Approximate values from a learned model (not first-principles results).

ML-RPBE run on Ti8Ni3Pd (221) surface (Pm-3m) finished: Ead of O using RPBE = -3.18 eV
ML-RPBE run on Gd2Cu2In (110) surface (P4/mbm) finished: RPBE adsorption energy of CO = -1.37 eV